Estimates, from a fitted model

Table. ML-estimated elastic modulus [GPa].
Zr₂Al₀.₁₅Pb₀.₈₅C: 188
Ba₀.₀₃Sr₀.₉₇O: 139
LiCa₂Sn₂In: 66
Sc₂Ni: 65
Ni₀.₅₉Au₀.₄₁: 144
Si₂H₂O₅: 66
Nb₀.₉Hf₀.₁: 87
Pd0.8In0.2: 147
Cd0.6Au0.4: 64
Ag₂Se₀.₉₆S₀.₀₄ (#19): 36.3
Nb₀.₈₉O₀.₁₁Se₂: 63
Fe₆Mo₇: 271
Er₂Yb₂Lu₂Ge₆O₂₁: 168
Al₅Ti: 162
Ta₀.₁₁Ti₀.₆₅V₀.₂₄Ru₀.₁₅C₀.₈₅: 355
La₀.₃₆Ho₂.₆₄NbO₇: 194
W0.25Au0.75 (Fm-3m): 142
CoO₃: 75
WNbV: 182
Hf₃AlCN (#194): 301
Co₆MgAl₇Fe₂Ge₄: 205
Ti₂Ir₂C₃N: 308
GdC₄: 170
Sr₈.₀₀₇Ge₂.₀₄₃Bi₇.₉₄₉Se₂₃.₉₅S₀.₀₅: 51